Surrogate-model predictions

- Pmn21 TaIrTe4(001) on Pm-3m VTc(111): estimated r2SCAN+rVV10 work of separation W_sep 1.81 J m⁻²
- P-6m2 ZrTe(10-10) on Pm-3m LaPb3(110): estimated r2SCAN+rVV10 work of separation W_sep 0.85 J m⁻²
- cubic CdF2(110)/fluorite CaF2(110): estimated r2SCAN+rVV10 work of separation W_sep 1.67 J m⁻²
- Pmmn CuTe(001) on R-3c InBO3(10-14): estimated r2SCAN+rVV10 (remark: this method failed a lab check: work of separation) work of separation W_sep 0.38 J m⁻²